Estimated by a model fitted to DFT

crystal	case	method	remark	transition level ε(1−/2−) measured from the VBM [eV]
monoclinic hafnia	Nb(Hf)–Co(i) pair	ML-estimated HSE	shallow levels aren't counted	5.27